# Output of a DFT surrogate for materials that may not exist

Calculations on aluminum antimonide/indium phosphide, (110) orientation, at the in-plane lattice constant of AlSb with ML-HSE06 + spin-orbit coupling (remark: this method failed a lab check) yield a conduction band lineup (InP measured from AlSb) of -1.26 eV. Calculations on FrI5Sn2 in C2/m with ML-r2SCAN+rVV10 (remark: without LO-TO splitting) yield a highest Γ-point phonon frequency of 128 1/cm. With ML-HSE06 on a learned potential's paths, we obtain for oxygen vacancy migration in strontium titanate in R3m (ion charge: -2, path: the easiest) a migration energy of 0.44 eV. With ML-r2SCAN+U+rVV10, we obtain for Mn2O6Te in Cm a m_h of 3.4 m_e. Calculations on hydrogen replacing oxygen (H_O) in calcium carbonate in R-3c with ML-DD-RSH-CAM (remark: further charges may be stable) yield a charge-state transition level (+1/0) referenced to the VBM of 6.00 eV. Calculations on indium arsenide/Ga0.3125In0.6875Sb, (001) orientation, at the in-plane lattice constant of InP with ML-HSE06 + spin-orbit coupling (remark: this method failed a lab check) yield a conduction band lineup (In0.6875Ga0.3125Sb measured from InAs) of 0.68 eV. Calculations on CsLiPuS3 in P21/m with ML-r2SCAN+rVV10 yield a CBM effective mass of 12.9 m_e. Calculations on calcium gallate in P2/m with ML-r2SCAN yield a m_h of 2.48 m_e.